Approximate values from a learned model for possibly hypothetical materials:

[an ML model of the study of adsorption in HSE06+D4 (starting from r²SCAN's structures)] Al9Ni2Si26 (P-3m1), (0001) surface: adsorption energy ΔE_H calculated with HSE06+D4 = -0.54 eV
[ML-HSE06 hybrid DFT] trigonal Ta3TiMn3Se4S2 (P3m1): estimated energy gap = 0.00 eV
[ML-r2SCAN meta-GGA] rhombohedral Ti2Ga4C5 (R-3m), neutral point defect V_C, in the carbon-rich limit: ΔEf = -0.72 eV
[ML-r²SCAN+rVV10] monoclinic Cs2NiVS4 (C2/c): effective mass of holes = 9.8 m_0